Estimates, from a fitted model

Columns: ML-estimated enthalpy of formation from the elements [eV/atom]; ML-estimated average volume per atom [Å³ per atom]
MnTiLu$_{2}$S$_{6}$ -1.77 20.6
ErSi$_{3}$ -0.42 17.14
MnAs$_{4}$ -0.17 18.62
La$_{2}$C$_{2.7225}$N$_{0.3025}$ -0.46 17.78
H$_{4}$N$_{5}$ (space group C2/m) 0.16 9.44
Mo$_{3}$Gd$_{3}$GaO$_{15}$ -2.74 13.16
BeCs$_{2}$O$_{2}$ -2.05 21.5
AgIn$_{2}$Te$_{3}$Cl -0.49 31.8
RuO$_{4}$ (space group C2/c) -0.64 15.62
W0.3Mo0.7N0.98 -0.43 10.09
BaH2Se2 -1.01 24.0
Ti4Rh -0.36 16.09
GdMoHPb$_{5}$O$_{10}$ -1.72 16.70
NiCsO -1.09 24.5
NiO$_{2}$ -0.77 9.76
ZrI$_{4}$ -1.01 41.2
Li$_{2}$SeO$_{3}$ -1.77 11.80
GdRbTe$_{2}$ -1.59 37.5
MgSiN$_{2}$Yb$_{0.018}$Er$_{0.002}$O$_{0.03}$ -1.42 10.76
SiH$_{4}$Se$_{2}$O$_{10}$ -1.27 10.96
Zr$_{0.8}$Mg$_{0.2}$H$_{1.5}$ -0.53 10.18
LaO6RbSi2 -3.26 15.41
CdK$_{2}$Br$_{4}$ -1.66 33.9
BeCl -1.21 18.08
YbSrK$_{3}$F$_{8}$ -3.68 17.98
SnMn -0.09 18.71
Nb5B6 -0.84 10.82
Ge3Al4 -0.08 20.2
LaGa (space group Pm-3m) -0.64 27.8
OsLi$_{4}$O$_{4}$ -1.83 9.74
Rb2LiNdCl6 -2.44 28.4
Sn$_{3}$S$_{2}$ -0.42 25.2